Estimates, from a fitted model

Columns: ML-estimated energy gap [eV]; ML-estimated hardness [GPa]; ML-estimated Young's modulus [gigapascals]; ML-estimated total thermal conductivity [W/(m K)]
Ca3In2As4, 0.94 3.4 72 1.85
RhGeSbO6, 2.38 13 270 11.8
K2SnS3, 2.84 1.0 23 1.19
CaBiSO, 1.33 2.1 62 6.7
AlSeBr6.96Cl0.04 (Pc, monoclinic), 2.61 0.76 12 0.65
RbNb2TeSe10, 1.28 1.6 32 0.71
Cs2Sm4Cu4S9 (C2/m, monoclinic), 1.87 2.8 73 0.88
SrGeS3, 3.04 2.5 50 1.20
Zn3WO6, 3.44 6.9 140 2.59
C0.99B0.01, 5.06 90 1100 1305
CsPrO2, 3.97 4.0 90 1.68
Lu2BeS4, 3.07 4.4 90 2.97
Cs4Mg4Sn7Se20, 2.05 1.6 27 0.65
LiAlSi3Se8, 3.06 3.0 37 1.04
Ba5NbN5, 1.52 3.9 62 1.29
Ho2Se3 (Fddd), 2.14 2.6 71 2.21
Ba3YGa0.03Rh0.97O6, 2.29 6.9 130 1.38
LiNdSiS4, 3.46 3.2 60 1.24
Cu2.1Cd0.306Zn0.714Ge0.77Si0.2Se4, 1.45 2.9 70 1.69
GeTb2Te4, 0.60 1.9 59 0.73
BaZn3S4, 3.43 2.7 78 1.62
Mn0.6Zn0.4SiN2, 3.70 15 250 9.4
ZnS0.84Te0.16, 2.95 2.0 80 5.1
YbRbCdS3, 2.67 2.0 47 1.62